compound	symmetry	method	L*
RuCd₂	P2₁/m, no. 11	ML-r²SCAN	79
W₂Tc₅Ge₂	P3m1, no. 156	ML-r²SCAN	81
Y₂ScZn₂	P4/mbm, no. 127	ML-r²SCAN	77
Zn₃Ni₂₂Ge₂B₆I₂	R3̄m, no. 166	ML-r²SCAN	78